Compound; Space group; System; Method; Remark; Result
GaSb–In₀.₁₈₇₅Al₀.₈₁₂₅As₀.₈₇₅Sb₀.₁₂₅ heterointerface, (001) orientation, at the in-plane lattice constant of GaSb; -; -; ML-HSE06 + SOC; this method failed a lab check; hole barrier from the first layer into the second 0.7 eV
PbSnO3/PbSnO3 on PbHf0.75Ti0.25O3(001); -; -; an ML model of a dielectric-dependent hybrid + SOC; this method failed a lab check; electron barrier from the first layer into the second 0.0 eV
Al₂O₃ with an AlNi metal gate, interfacial oxygen 2 nm⁻²; -; -; ML-r²SCAN; "a learned potential made the glass; this method failed a lab check"; effective work function 4.2 eV
a-Te₀.₅₁H₀.₄₉ (mass density 1.720 g cm⁻³); -; -; ML-r²SCAN; a learned potential made the glass; static dielectric constant 17
tetraboron carbide; R-3m; point defect Ge_C, defect formation energy minimized over growth conditions; ML-r2SCAN with HSE06 band edges; further charges may be stable; formation energy with Fermi level in mid gap 0.8 eV
(33-1) Ca₃Nd₃Ti₆O₁₆ surface; Cc; -; ML-r²SCAN; -; work function 2.8 eV
Rb2Na2SiO4; Pbca; -; ML-HSE; -; estimated band gap 4.9 eV
(100) La₃RuSn₂ surface; Pnma; -; ML-r²SCAN; -; adsorption energy of H by r2SCAN -0.9 eV